Neural-network predictions for known or invented materials (not simulated directly)

β-Al0.5Ga1.5O3/β-Al1.25In0.25Ga0.5O3 on β-Al0.25Ga1.75O3(−201) / an ML model of a dielectric-dependent hybrid + SOC (remark: this method failed a lab check) / VBO (β-Al$_{0.5}$Ga$_{1.5}$O$_{3}$ − β-Al$_{1.25}$In$_{0.25}$Ga$_{0.5}$O$_{3}$): 0.07 eV
amorphous 71SiO$_{2}$–17.4La$_{2}$O$_{3}$–11.6Al$_{2}$O$_{3}$ (mol%) / ML-r2SCAN (remark: a learned potential made the glass) / estimated E$_{gap}$ (incl. tail states): 4.45 eV
a-Si$_{13}$Te$_{53}$Se$_{34}$ / an ML model of a learned potential / density: 4.67 g/cm3
Y2CSe [P63/mmc] / ML-r2SCAN / elastic shear modulus: 74 GPa
a-Ge$_{13}$Sn$_{9}$Se$_{49}$S$_{29}$ / ML-r2SCAN+rVV10 (remark: a learned potential made the glass) / density: 3.81 g/cm3
a-Ta$_{45}$H$_{27}$N$_{28}$ (1.898 g/cc) / ML-r2SCAN+rVV10 (remark: a learned potential made the glass) / E$_{form}$: -0.63 eV/atom
GaAsSb (Sb fraction 0.9375)–Al$_{0.4375}$Ga$_{0.5625}$As$_{0.25}$P$_{0.75}$ heterointerface, coherently strained to (001)-oriented InP / ML-HSE06 + SOC (remark: this method failed a lab check) / VBO (GaAs$_{0.0625}$Sb$_{0.9375}$ − Al$_{0.4375}$Ga$_{0.5625}$As$_{0.25}$P$_{0.75}$): 1.03 eV
Na$_{2}$Al$_{2}$Ge$_{3}$O$_{10}$ [#2] / ML-HSE06 / estimated band gap: 5.32 eV
a-Si$_{0.63}$Sc$_{0.27}$La$_{0.1}$O$_{1.656}$N$_{0.106}$ / ML-r2SCAN (remark: a learned potential made the glass) / estimated E$_{gap}$ (incl. tail states): 3.81 eV
SrSnO$_{3}$–SrZr$_{0.5}$Sn$_{0.5}$O$_{3}$ heterointerface, coherently strained to (001)-oriented Ba$_{0.5}$Pb$_{0.5}$TiO$_{3}$ / an ML model of a dielectric-dependent hybrid + SOC (remark: this method failed a lab check) / VBO (SrSnO$_{3}$ − SrZr$_{0.5}$Sn$_{0.5}$O$_{3}$): -0.02 eV
Gd5Sc3O12 [R-3], neutral Gd vacancy, Gd-rich / ML-r2SCAN / formation enthalpy: 13.31 eV
AgSbS [P213], (100) surface / ML-r2SCAN / workfunction: 4.72 eV
AgGaCr$_{4}$S$_{8}$ [#216] / ML-r2SCAN (remark: without LO-TO splitting) / highest optical phonon frequency at Γ: 394 cm^-1
K$_{2}$Y$_{6}$Se$_{9}$(10$\bar{1}$0) [#189] / ML-PBEsol / workfunction: 3.11 eV
Ca2MgZnI2N2 [Pmmn] / ML-r2SCAN / bulk modulus B$_{0}$: 45.3 GPa
Mg$_{2}$CaF$_{6}$(110) [#136] / ML-r2SCAN / ionization potential (IP): 8.87 eV
Cu$_{2}$In$_{2}$SiS$_{6}$(31$\bar{1}$) [#9], from the bulk band edges / ML-r2SCAN+rVV10 / ionization potential (IP): 5.57 eV
BaAgZnAlSe$_{4}$(001) [#82] / ML-r2SCAN+rVV10 / surface energy: 0.56 J m-2
In$_{0.1875}$Al$_{0.6875}$Ga$_{0.125}$As$_{0.5}$Sb$_{0.5}$–InAlAs (In fraction 0.375) heterointerface, coherently strained to (110)-oriented GaAs / ML-HSE06 + SOC (remark: this method failed a lab check) / VBO (In$_{0.1875}$Al$_{0.6875}$Ga$_{0.125}$As$_{0.5}$Sb$_{0.5}$ − In$_{0.375}$Al$_{0.625}$As): 0.61 eV
Pnma PdSi(011) on P42/mnm MgF2(101) / ML-r2SCAN+rVV10 with HSE06 band edges (remark: this method failed a lab check) / φ$_{Bn}$: 2.96 eV
a-Zr$_{0.43}$La$_{0.31}$Hf$_{0.26}$O$_{1.483}$N$_{0.241}$ / ML-r2SCAN+rVV10 (remark: a learned potential made the glass) / E$_{form}$: -3.42 eV/atom
amorphous Te57La43 oxynitride with 5% N / ML-r2SCAN with HSE06's shift (remark: a learned potential made the glass; this method failed a lab check) / estimated Tauc bandgap E$_{g}$: 3.66 eV
ML ZrS$_{3}$ contacted by IrTe$_{2}$ / ML-r2SCAN+rVV10 / W$_{ad}$ (unrelaxed): 0.28 J m-2
Pm-3n W(110) on P-3m1 Ag2BaS2(10-11) / ML-r2SCAN+rVV10 (remark: this method failed a lab check) / work of interfacial separation: 2.13 J m-2